Properties predicted by machine learning for possibly hypothetical materials

film of rhombohedral BiFeO<sub>3</sub>(11-20) on orthorhombic MoO<sub>3</sub>(100) by ML-r²SCAN+rVV10 => minimum distance across the interface d<sub>min</sub> 2.3 Å
Co<sub>3</sub>Al (No. 225) by ML-DFT-r2SCAN => magnitude of the spin polarisation of the Fermi-level density of states 59 %
VB<sub>2</sub>O<sub>5</sub> (No. 38) by ML-r²SCAN+U => estimated band gap in the presence of spin-orbit coupling 1.8 eV
CsSrInF<sub>6</sub> (No. 74) by ML-r²SCAN+U shifted to the HSE06 gap => estimated absorption onset relative to the band gap 0.45 eV
ZrPd<sub>7</sub>In<sub>2</sub> (No. 139) by ML-DFT-r2SCAN => perceptual lightness L* 83
Hg<sub>0.3125</sub>Mg<sub>0.6875</sub>Se<sub>0.125</sub>Te<sub>0.875</sub>/MgSeTe (68.75% Te) heterostructure (substrate: CdTe(001)) by ML-HSE06 + spin-orbit coupling => estimated energy gap of Hg<sub>0.3125</sub>Mg<sub>0.6875</sub>Se<sub>0.125</sub>Te<sub>0.875</sub> 1.5 eV
Na<sub>4</sub>Sc<sub>3</sub>InSi<sub>8</sub>O<sub>24</sub> (No. 3) by ML-DFT-r2SCAN => electron polaron binding energy 187 meV
CaLa2ZrAs4 (P2/m) by ML-r²SCAN+rVV10 => hyperbolic window width 0.00 eV